Values estimated by a neural network for possibly hypothetical materials (not calculations)

Cr16Ta15NbO88 [R3m] / ML-r2SCAN+rVV10 shifted to the HSE06 gap / η_max of an ideal 0.5 μm thick solar cell (direct transitions only) 1.4 %